This document contains no calculations or measurements, only machine-learned estimates of what each named method would give. Some random noise has been added.

Here the binding energy (energy released when two neutral defects form a neutral pair) for an interstitial Ti atom directly beside one Au atom in place of a host Si atom in Si (Fd-3m) is given by surrogate HSE06 as about 1.8 eV.
With surrogate HSE06, the neutral-pair binding energy (positive when the pair is more stable than its separate neutral parts) for substitutional Ni immediately neighbouring interstitial B in germanium is 2.65 eV.
The surrogate HSE06 data give the capture energy (drop in energy on adding one neutral interstitial to the neutral cluster) for the Pd interstitial held at a vacant site bordered by four Ge in substitutional positions in silicon as about 3.0 eV.
With exchange and correlation described by surrogate HSE06, the binding energy for a complex of the Mg_Si substitutional defect and Y substituting for Ge at nearest-neighbour separation in SiGe (F-43m) (remark: all defects neutral) is about 2.1 eV.
With surrogate HSE06, the complex binding energy (sum of the two neutral formation energies minus that of the neutral pair) for SiGe (F-43m) with Cr occupying one Ge site sitting right next to a single Co interstitial is 1.1 eV.
If you need the interstitial binding energy (relative to the existing neutral cluster and a distant neutral interstitial, positive if bound) for the Ga4V cluster in silicon after capturing the Fe_i defect, surrogate HSE06 gives 2.1 eV.
The surrogate HSE06 data give the sequential binding energy (energy with which the preformed neutral cluster holds one further neutral interstitial) for silicon containing an extra Cl atom between lattice sites attached to the vacancy-dopant cluster Zn3V as about 5.3 eV.
